Estimated by a model fitted to DFT

{"compound": "α-Al2O3", "system": "Ge occupying one Al site immediately neighbouring a single Cl atom replacing O", "method": "ML-predicted HSE06", "association energy for Cl_O(+1) + Ge_Al(+1) → Cl_O–Ge_Al(+2) [eV]": -0.36}